Machine-learning estimates, not calculations

We ran ML-predicted r2SCAN+rVV10 on FeNi (001)/ZrAl3 (101) and found that its separation work is 3.42 J/m².